Estimated by a model fitted to DFT

Compound & Space group & System & Functional & Result \\
\hline
m-HfO2 & - & first-neighbour pair formed by In on the Hf sublattice and an empty Hf lattice site & ML-estimated HSE06 & binding energy (positive if they attract) (between neutral defects) 0.8 eV \\
3C-SiC & F-43m & Cu_C-F_i pair & ML-HSE06 & reaction energy gain for Cu_C(0) + F_i(-1) → Cu_C–F_i(-1) 1.31 eV \\